Approximate values from a learned model

We ran ML-r2SCAN on Pd8GaGe2 (Immm) and found that its interband part of Im ε(ω) at a photon energy of 1 eV is 36.2.
When tetragonal Ga$_4$Ir$_2$Pt (I4/mmm) is calculated with ML-r2SCAN, the interband part of Im ε(ω) at a photon energy of 1 eV is 26.7.
We ran ML-r2SCAN on orthorhombic AgIn$_4$Y (Pmma) and found that its interband part of Im ε(ω) at a photon energy of 0.75 eV is 79.
When tetragonal MgP$_2$O$_4$ (P4$_2$/mbc) is calculated with ML-r2SCAN, the vibrational free energy F$_{vib}$ at T = 600 K is -10 meV per atom.
We ran ML-r2SCAN on tetragonal ZnPtRhAs (P4mm) and found that its interband part of Im ε(ω) at a photon energy of 1.25 eV is 25.2.
We ran ML-r2SCAN on La2YNi3B6Au3 (C2/m) and found that its ρλ along the worst axis is 31.2 ×10⁻¹⁶ Ω m².
We ran ML-optB86b-vdW on KAgAlF6 (C2) and found that its net magnetization is 0.059 μB per atom.
We ran ML-r2SCAN+SOC on K2Au2ZrTe4 (C222) and found that its spin-splitting coefficient α for conduction electrons is 0.3192 eV Å.
When triclinic In$_{10}$RaSe$_7$S$_7$ (P1) is calculated with ML-r2SCAN shifted to the HSE06 gap, the birefringence Δn at 589 nm is 0.090.
When monoclinic C$_6$H$_5$NO$_2$S$_3$ (P2$_1$/c) is calculated with ML-DD-r2SCANH with spin-orbit coupling, the DD-r2SCANH minimum direct gap minus fundamental gap is 0.035 eV.
We ran ML-r2SCAN on monoclinic Pb$_2$TiO$_7$Se$_2$ClF (P2$_1$) and found that its estimated min. direct gap is 2.81 eV.
We ran ML-r2SCAN on hexagonal ordered Sc$_2$Si$_{0.5}$Ge$_{0.5}$S$_5$ (P6$_3$/mmc) and found that its band gap E$_g$ neglecting spin-orbit coupling (r2SCAN) is 1.04 eV.
When interstitial N in GaN (P3m1) is calculated with ML-HSE06 (remark: further charges may be stable), the charge-state transition level (−/0) under the CBM is 0.73 eV.
When orthorhombic TaSr$_5$As$_5$ (Pbcm) is calculated with ML-r2SCAN shifted to the HSE06 gap, the estimated absorption onset relative to the band gap is 0.118 eV.
When Cs2RbTaTe4 (P-1) is calculated with ML-r2SCAN+SOC, the spin splitting of the conduction band is 0.0 meV.